Output of a DFT surrogate for real and hypothetical materials

When SrPbHfZrO6 in F-43m is calculated with ML-DFT (r2SCAN), the bulk modulus is 167 GPa.

When Ba3CuAgTe2O12 in P-1 is calculated with ML-DFT (r2SCAN), the bulk modulus is 74 GPa.

When Hf8PoN10 in Immm is calculated with ML-DFT (r2SCAN), the bulk modulus is 173 GPa.

We ran ML-r2SCAN+rVV10 on NaCl in Fm-3m and found that its bulk modulus is 29 GPa.

When YAu4Ge2 in Cmmm is calculated with ML-DFT (r2SCAN), the bulk modulus is 112 GPa.

We ran ML-DFT (r2SCAN) on BiSb2Te3 in P-3m1 and found that its bulk modulus is 23 GPa.

When Sr5Mn2O9 in C2/m is calculated with ML-r2SCAN+U, the bulk modulus is 120 GPa.

We ran ML-DFT (r2SCAN) on Ag3BiO4 in P63/mmc and found that its bulk modulus is 99 GPa.

When AgZnTeO6 in C2/c is calculated with ML-DFT (r2SCAN), the bulk modulus is 106 GPa.

We ran ML-DFT (r2SCAN) on MnCoGe2 in P6/mmm and found that its bulk modulus is 121 GPa.

When Cs2AuIn3Te6 in C2/c is calculated with ML-r2SCAN+rVV10, the bulk modulus is 19 GPa.

When stannite Cu2MnGeSe4 is calculated with ML-r2SCAN+rVV10, the bulk modulus is 68 GPa.